Output of a DFT surrogate for known or invented materials

Calculations on Mg<sub>2</sub>Ge<sub>2</sub>AsP<sub>3</sub> in P1 with ML-r2SCAN meta-GGA (remark: without LO-TO splitting) yield a maximum zone-center phonon frequency (no LO-TO splitting) of 385 cm⁻¹.
Calculations on a vacant Ge site (Va<sub>Ge</sub>) in Ba<sub>2</sub>GeTe<sub>4</sub> in P2<sub>1</sub>/m with ML-r2SCAN+rVV10 with HSE06 band edges (remark: further charges may be stable) yield a (0/+1) charge transition level above the VBM of 0.4 eV.
Calculations on Sb3NbV4O20 in Fm-3m with ML-r2SCAN meta-GGA yield a hole eff. mass of 4 m₀.
Calculations on Ti<sub>6</sub>Ru<sub>6</sub>AsP<sub>5</sub> in P-62m with ML-r2SCAN meta-GGA yield an electrical resistivity at 300 K of 161 uOhm cm.
With ML-r2SCAN meta-GGA, we obtain for PdIrCo<sub>2</sub> in I4/mmm a predicted electronic band gap of 0.0 eV.
With an ML model of a dielectric-dependent hybrid + SOC, we obtain for β-AlGaO3/β-AlIn0.5Ga0.5O3 on β-AlGaO3(−201) (remark: this method failed a lab check) an electron barrier from β-AlGaO<sub>3</sub> into β-AlIn<sub>0.5</sub>Ga<sub>0.5</sub>O<sub>3</sub> of -0.7 eV.
Calculations on the (1-21) face of Zr<sub>2</sub>Ta<sub>2</sub>AlGa<sub>3</sub> in P1 with ML-r2SCAN meta-GGA yield a work function of 4.3 eV.
Calculations on the lithium–protactinium anti-site defect pair in Li<sub>3</sub>PaO<sub>4</sub> in C2/c (charge: 0) with ML-r2SCAN meta-GGA yield a ΔE for site exchange of a nearby atom pair of 2.0 eV.